# Surrogate-model predictions for materials that may not exist (not calculations)

| formula | symmetry | theory | remark | result |
|---|---|---|---|---|
| rhombohedral C3H9LaO9 | R-3 | ML-HSE | - | estimated E_g 6.8 eV |
| bilayer of FeBr2 | - | ML-r²SCAN+rVV10 | this method failed a lab check | interlayer separation energy 0.21 J m-2 |